Compound  Symmetry  System  Method  Remark  Result
Cu3Au(111) on top of ruthenium diboride-type OsB2(110)  -  -  ML-r²SCAN+rVV10  this method failed a lab check  interfacial work of separation 3.14 J/m^2
orthorhombic Mo5Te12Zn2  Fmm2  -  ML-r²SCAN+rVV10  -  average LTC at 300 K excluding isotope scattering, from r2SCAN Boltzmann transport calculations 6.2 W/m·K
rhombohedral CoLaO6SrTc  R3  -  ML-HSE06  -  formation enthalpy -2.38 eV per atom
rhombohedral HfO12Rb2W3  R-3m  -  ML-r²SCAN  -  formation enthalpy -2.61 eV per atom
Be10As4O3  Fmmm  -  ML-r²SCAN+rVV10  -  unscreened plasma frequency 2.23 eV
orthorhombic BaNiSi3  Cmmm  (151) surface  ML-r²SCAN  -  CO adsorption energy (r2SCAN) -1.68 eV
Ba2Al8S13  Pm  Al vacancy  ML-HSE06  further charges may be stable  (0/1-) acceptor level above the valence band 1.08 eV
monolayer SnO on Co(10-10)  -  -  ML-r²SCAN+rVV10 with HSE06 band edges  this method failed a lab check  electron Schottky barrier 1.78 eV
CsKMgBr4  Cmmm  -  ML-r²SCAN+rVV10  -  effective mass of electrons 0.36 m0
P63mc ZnO(11-20) on Cmc21 Si2N2O(110)  -  -  ML-r²SCAN+rVV10 with HSE06 band edges  -  band offset VBM(ZnO) − VBM(Si2N2O) 0.06 eV
Na7B3PbF18  Pmn21  -  ML-r²SCAN  -  bulk modulus 41.3 GPa
Hf5Ga3/InAs(001) Schottky contact  -  -  ML-r²SCAN with HSE06 band edges  this method failed a lab check  electron Schottky barrier -0.39 eV